1. SnBi2 [C2/m]: ML-r2SCAN+rVV10 absorption of a small sphere in water (700 to 1350 nm) 1.09 μm²/μm³
2. YPdSc [P-62m]: ML-r²SCAN states at Fermi level 1.09 per eV per atom
3. MnIn2Se2O2 [C2], evaluated at temperature T = 300 K: ML-r2SCAN+rVV10 lattice thermal diffusivity 2.26 mm²/s
4. Hf6ZnGa [P4/mmm]: ML-r²SCAN cohesive energy 5.51 eV/atom
5. Ca3FeCl8 [C2/m]: ML-r2SCAN+U+rVV10 distance to the next valence band of its spin 0.973 eV
6. YAu2In [Fm-3m]: ML-r²SCAN resistivity times mean free path 11.4 ×10⁻¹⁶ Ω m²
7. Mo2B on N-terminated diamond(111): ML-r2SCAN with HSE06 band edges (remark: this method failed a lab check) hole barrier 3.69 eV
8. BaMn2ZnRu2O9 [P63/mmc]: ML-r²SCAN vibrational free energy (50 K) 62.7 meV/atom
9. Sc2(CN2)NCl [P-1]: ML-r2SCAN+SOC conduction spin splitting coefficient α 0.0000 eV Å
10. Na3Y3NpS8 [R-3m]: ML-r²SCAN electron density of states mass 4.9 m_e
11. AgBiTe2O8 [I-4]: ML-r²SCAN strongest infrared line's intensity 2419 km/mol
12. Mg6CdBi [P-6m2]: ML-r²SCAN interband ε2 (1 eV) 67